# Values estimated by a neural network (not calculations)

YbAsO4 [P21/m]; ML-r2SCAN meta-GGA; electron effective mass m* 42 mₑ